Estimated by a model fitted to DFT

formula, symmetry, system, method, remark, result
tetragonal SrTiO3, -, Hf_Ti–Va_Ti center, estimated DFT-HSE06, -, binding energy for Hf_Ti^{0} + Va_Ti^{4-} -> (Hf_Ti-Va_Ti)^{4-} (isolated defects minus complex) -0.13 eV
tetragonal rutile SnO2, -, Be_Sn–In_Sn center, ML-DFT-HSE06, -, binding energy for Be_Sn^{+} + In_Sn^{0} -> (Be_Sn-In_Sn)^{+} (isolated defects minus complex) 1.21 eV
zircon-type ZrSiO4, -, "interstitial tin (Sn_i) diffusion, +4 charge state", ML-predicted DFT-r2SCAN, -, migration barrier 1.23 eV
θ-Al2O3, C2/m, Ge on Al's site next to a vacancy of Al, ML-estimated DFT-HSE06, shallow levels aren't counted, (2-/4-) thermodynamic transition level above the valence band edge 6.4 eV
4H-SiC, -, Si_C–Mn_i center, estimated DFT-HSE06, -, binding energy for Si_C^{+} + Mn_i^{2+} -> (Si_C-Mn_i)^{3+} (isolated defects minus complex) 1.33 eV
h-BN, -, Ta_B–Co_i center, estimated DFT-HSE06, shallow levels aren't counted, (4+/3+) thermodynamic transition level below the conduction band edge 5.08 eV
rhombohedral LaAlO3, -, "interstitial palladium (Pd_i) diffusion, neutral", estimated DFT-r2SCAN, -, migration barrier 1.16 eV
wurtzite AlN, "P63mc, No. 186", Fe_Al–S_N center, ML-estimated DFT-HSE06, shallow levels aren't counted, (+/0) thermodynamic transition level below the conduction band edge 3.15 eV
beta-Si3N4, "P63/m, No. 176", Hf_Si–Be_i center, ML-estimated DFT-HSE06, -, binding energy for EF at midgap (isolated defects minus complex) 0.46 eV
baddeleyite (ZrO2), -, S_O–Va_Zr center, estimated DFT-HSE06, -, binding energy for S_O^{0} + Va_Zr^{2-} -> (S_O-Va_Zr)^{2-} (isolated defects minus complex) 4.08 eV
diamond-cubic Si, -, "interstitial germanium (Ge_i) diffusion, -2 charge state", ML-predicted DFT-r2SCAN, -, migration barrier 0.81 eV
α-quartz SiO2, -, As_O–P_Si center, surrogate DFT-HSE06, -, binding energy for As_O^{-} + P_Si^{+} -> (As_O-P_Si)^{0} (isolated defects minus complex) 2.46 eV
sinoite (Si2N2O), -, Mg_Si–N_O center, ML-estimated DFT-HSE06, shallow levels aren't counted, (0/-) thermodynamic transition level above the valence band edge 1.95 eV
m-HfO2, -, In_Hf–Na_Hf center, surrogate DFT-HSE06, -, binding energy for Fermi level at the host's own trapped hole's level (isolated defects minus complex) 0.38 eV
zinc-blende GaP, "F-43m, No. 216", Al_Ga–P_Ga center, ML-predicted DFT-HSE06, -, binding energy for Al_Ga^{0} + P_Ga^{+} -> (Al_Ga-P_Ga)^{+} (isolated defects minus complex) 0.04 eV
wurtzite GaN, -, Ba_Ga–Va_Ga center, estimated DFT-HSE06, -, binding energy for EF at midgap (isolated defects minus complex) 2.08 eV
β-Ga2O3, "C2/m, No. 12", interstitial nitrogen adjacent to interstitial vanadium, ML-DFT-HSE06, -, binding energy for EF at midgap (isolated defects minus complex) 1.32 eV
cubic diamond (C), -, Ca_C–N_i center, surrogate DFT-HSE06, -, binding energy for Ca_C^{0} + N_i^{0} -> (Ca_C-N_i)^{0} (isolated defects minus complex) 3.89 eV
zinc-blende InP, -, "diffusion of indium-site barium via indium vacancies, -4 charge state", ML-DFT-r2SCAN, -, migration barrier 2.2 eV
sphalerite-type CdTe, -, Ba_Cd–H_i center, ML-estimated DFT-HSE06, -, binding energy for Ba_Cd^{0} + H_i^{-} -> (Ba_Cd-H_i)^{-} (isolated defects minus complex) 0.15 eV
cubic CaF2, "Fm-3m, No. 225", Mg_Ca–Mg_Ca center, ML-DFT-HSE06, -, binding energy for Mg_Ca^{-} + Mg_Ca^{0} -> (Mg_Ca-Mg_Ca)^{-} (isolated defects minus complex) 0.23 eV
wurtzite ZnO, -, "diffusion of zinc-site strontium via zinc vacancies, -2 charge state", estimated DFT-r2SCAN, -, migration barrier 1.47 eV
zinc-blende ZnS, -, Be_Zn–Mg_Zn center, surrogate DFT-HSE06, -, binding energy for Be_Zn^{+} + Mg_Zn^{0} -> (Be_Zn-Mg_Zn)^{+} (isolated defects minus complex) 0.09 eV
alpha-quartz GeO2, -, C_Ge–Hf_Ge center, ML-estimated DFT-HSE06, -, binding energy for C_Ge^{0} + Hf_Ge^{0} -> (C_Ge-Hf_Ge)^{0} (isolated defects minus complex) 0.51 eV